Estimates, from a fitted model

# ML-estimated elastic constant C12 [GPa]; ML-estimated formation energy [eV/atom]; ML-estimated average volume per atom [Å³]; ML-estimated elastic modulus [gigapascals]
Ba₅Br₇F₁₉, 20.9 -2.4 19.59 28.9
O₃Sb₃.₁S₃.₉, 9.5 -0.77 20.4 42.3
Ho₀.₆Mn₂.₄, 33.8 -0.13 16.00 136
Ba2Sr2CuO5, 59 -2.6 17.07 110
Se₃Y, 16.2 -1.4 24.4 63
BrCoFe, 46.8 -0.37 17.99 49.2
BiCuSi, 38.4 0.09 22.0 68
Ga₃Yb, 31.5 -0.47 19.13 102
CoDyGa₅, 41.4 -0.45 17.19 151
W₀.₉₉Ni₀.₀₁C₁.₀₀₇, 257 -0.20 10.35 646
Al₀.₉Mg₀.₀₂₈₂Ba₀.₀₀₁₈Zn₀.₀₇, 48.8 -0.06 17.25 97
Cl₆Cs₂FSb, 6.3 -1.7 31.1 11.9
CrCoCd (Fm-3m), 77 0.12 14.67 151
Zn₀.₇₄Fe₀.₁₈Mg₀.₀₆Cd₀.₀₂Al₁.₉₉O₄, 171 -3.0 9.60 260
CoHoIr₃, 168 -0.47 16.08 222
Au₂Cs₂O₉Sr₅, 54 -2.1 17.48 97
F₆WZn, 13.8 -2.6 13.52 51
TlCoO3, 128 -1.1 10.77 154
Fe1.69Ga0.31O3, 150 -1.8 10.32 206